Machine-learning estimates for known or invented materials (not simulated directly).

P42/mnm TiO2(100)/R-3m B6P(10-11) stack
functional: ML-r2SCAN+rVV10 with HSE06 band edges
valence band lineup (TiO2 measured from B6P): -1.38 eV

R-3m CdBr2(0001)/P63/mmc BN(0001) stack
functional: ML-r2SCAN+rVV10 with HSE06 band edges
valence band lineup (CdBr2 measured from BN): -1.12 eV

Pnma MoO3(100)/P21/m HfS3(001) stack
functional: ML-r2SCAN+rVV10 with HSE06 band edges
valence band lineup (MoO3 measured from HfS3): -2.40 eV

R-3m RbDyS2(10-14)/R-3c Al2O3(0001) stack
functional: ML-r2SCAN+rVV10 with HSE06 band edges
remark: 4f levels left out
valence band lineup (RbDyS2 measured from Al2O3): 2.09 eV

F-43m AlP(110) on P21/c ZrO2(110)
functional: ML-r2SCAN+rVV10 with HSE06 band edges
valence band lineup (AlP measured from ZrO2): 2.76 eV

P-1 Te3SeO8(001) on P63/mmc WS2(0001)
functional: ML-r2SCAN+rVV10 with HSE06 band edges
valence band lineup (Te3SeO8 measured from WS2): -1.45 eV

Pnma GeSe(001) on Cmme Pb2OClF(010)
functional: ML-r2SCAN+rVV10 with HSE06 band edges
valence band lineup (GeSe measured from Pb2OClF): 2.16 eV

Fm-3m CaS(100)/Cm AlGa3N4(010) [wurtzite (11-20)] stack
functional: ML-r2SCAN+rVV10 with HSE06 band edges
valence band lineup (CaS measured from AlGa3N4): 0.12 eV